ML estimates for materials that may not exist

| crystal | symmetry | method | result |
|---|---|---|---|
| Sc3SiO | No. 167 | ML-DFT-r2SCAN | interband imaginary permittivity ε″ at 0.5 eV 41.6 |
| CaSO4 | No. 63 | ML-r2SCAN+U | average volume per atom 13.3 Å³/atom |
| Y6Ru5Rh | No. 65 | ML-DFT-r2SCAN | average volume per atom 19.7 Å³/atom |
| Ra2PdScO6 | No. 14 | ML-DFT-r2SCAN | vibrational free energy at 100 K 49.4 meV per atom |